# Surrogate-model predictions for known or invented materials (not calculations)

Calculations on LuTiAsO₆ (P2₁/c) with ML-r2SCANh yield a predicted band gap with SOC of 4.34 eV.

Calculations on K₂BaGd₂O₅ (R3m) with ML-HSE06 hybrid DFT yield a predicted band gap with SOC of 4.44 eV.

With ML-r2SCAN+rVV10, we obtain for KLiZnTe₂ (P3m1) a predicted band gap with SOC of 1.36 eV.

With ML-r2SCANh, we obtain for La₃BiS₆ (Pnnm) a predicted band gap with SOC of 1.81 eV.